Compound  Space group  Functional  Remark  Result
ordered LuPtGe₀.₅Si₀.₅  P6̄m2  ML-r²SCAN  -  plasma frequency 4.94 eV
Be(0001) bonded to S-terminated Ti₂SC(0001) (211 MAX structure)  -  ML-r2SCAN+rVV10  this method failed a lab check  work of separation 1.53 J/m²